Predictions of a model fitted to DFT for known or invented materials:

CaSnO3/LaSc0.5Al0.5O3 heterojunction, (001) orientation, at the in-plane lattice constant of KSbO3 | an ML model of a dielectric-dependent hybrid with spin–orbit coupling (remark: this method failed a lab check) | hole barrier from the first layer into the second -0.75 eV
β-Ga1.25Al0.75O3/β-Al1.25In0.25Ga0.5O3 heterojunction, (001) orientation, at the in-plane lattice constant of β-Al1.25Ga0.75O3 | an ML model of a dielectric-dependent hybrid with spin–orbit coupling (remark: this method failed a lab check) | hole barrier from the first layer into the second 0.09 eV
AgNbO3/LaScO3 heterojunction, (001) orientation, at the in-plane lattice constant of Ba0.5Pb0.5TiO3 | an ML model of a dielectric-dependent hybrid with spin–orbit coupling (remark: this method failed a lab check) | hole barrier from the first layer into the second 0.79 eV
β-AlIn0.25Ga0.75O3/β-AlIn0.5Ga0.5O3 on β-In0.25Ga1.75O3(−201) | an ML model of a dielectric-dependent hybrid with spin–orbit coupling (remark: this method failed a lab check) | hole barrier from the first layer into the second -0.23 eV